These calculated values have been blurred a little, so none is exact.

For reference, the approximate dielectric-dependent hybrid+SOC hole barrier from PbZrO3 into LaInO3 for the PbZrO3/LaInO3 heterojunction on a (001) PbZrO3 substrate is 0.54 eV.
Density functional theory with approximate HSE06+SOC puts the hole barrier from Zn0.3125Mg0.6875S into Ge for the ZnMgS (Zn content 31.25%)/Ge heterojunction on a (110) GaAs substrate at -2.70 eV.
The approximate HSE06+SOC functional places the hole barrier from Si0.15625Ge0.84375 into Si0.71875Ge0.28125 for the SiGe (Ge content 84.375%)/SiGe (Ge content 28.125%) heterojunction on a (110) Si0.25Ge0.75 substrate at about 0.5 eV.
The hole barrier from CdTe into Hg0.3125Mg0.6875Se0.1875Te0.8125 that approximate HSE06+SOC assigns to the CdTe/Hg0.3125Mg0.6875Se0.1875Te0.8125 heterojunction on a (001) CdTe substrate is 0.40 eV.
For a system consisting of the InAlAs (In content 43.75%)/AlAsSb (Sb content 50%) heterojunction on a (001) InP substrate, the approximate HSE06+SOC hole barrier from In0.4375Al0.5625As into AlAs0.5Sb0.5 is -0.31 eV.
For the Cd0.875Mg0.125S0.5Se0.5/ZnTe heterojunction on a (001) ZnTe substrate, the hole barrier from Cd0.875Mg0.125S0.5Se0.5 into ZnTe at the approximate HSE06+SOC level of theory is -1.0 eV.
The approximate dielectric-dependent hybrid+SOC data give the hole barrier from La0.5Bi0.5Sc0.5In0.5O3 into KNbO3 for the La0.5Bi0.5Sc0.5In0.5O3/KNbO3 heterojunction on a (001) PbHf0.75Sn0.25O3 substrate as about 0.36 eV.
For the hole barrier from Ge into In0.5Ga0.5P for Ge/In0.5Ga0.5P on Ge(110), the approximate HSE06+SOC value is about 1.06 eV.
Entry for In0.0625Al0.9375As0.25Sb0.75/Al0.8125Ga0.1875Sb on GaSb(001): approximate HSE06+SOC hole barrier from In0.0625Al0.9375As0.25Sb0.75 into Al0.8125Ga0.1875Sb = -0.14 eV.
Here the hole barrier from Al0.4375Ga0.5625N into Al0.875Ga0.125N for Al0.4375Ga0.5625N/Al0.875Ga0.125N on GaN(0001) (remark: this method failed a lab check: barrier for holes) is given by approximate HSE06+SOC as 0.30 eV.
We consider the SrZrO3/LaAl0.25Lu0.75O3 heterojunction on a (001) KTaO3 substrate, for which the approximate dielectric-dependent hybrid+SOC hole barrier from SrZrO3 into LaAl0.25Lu0.75O3 is about -1.28 eV.
The approximate HSE06+SOC result for the hole barrier from Al0.1875Ga0.8125As into In0.3125Ga0.6875P of the AlGaAs (Al content 18.75%)/InGaP (In content 31.25%) heterojunction on a (001) GaAs substrate is 0.32 eV.
Estimated hole barrier from In0.4375Al0.5625P into MgS for the InAlP (In content 43.75%)/MgS heterojunction on a (110) GaAs substrate (approximate HSE06+SOC): about 2.03 eV.
In the case of the LaInO3/Ba0.5Sr0.5ZrO3 heterojunction on a (001) LaInO3 substrate, the hole barrier from LaInO3 into Ba0.5Sr0.5ZrO3 from approximate dielectric-dependent hybrid+SOC is 0.54 eV.
System: GaAs/Al0.9375Ga0.0625As0.8125P0.1875 on GaAs(001); functional: approximate HSE06+SOC; hole barrier from GaAs into Al0.9375Ga0.0625As0.8125P0.1875: about 0.6 eV.
System: Al0.375Ga0.625Sb/MgS0.1875Se0.3125Te0.5 on Al0.375Ga0.625Sb(110); functional: approximate HSE06+SOC; hole barrier from Al0.375Ga0.625Sb into MgS0.1875Se0.3125Te0.5: about 1.78 eV.
If you need the hole barrier from InAs0.6875P0.3125 into InP for the InAsP (P content 31.25%)/InP heterojunction on a (001) InP substrate, approximate HSE06+SOC gives 0.52 eV.
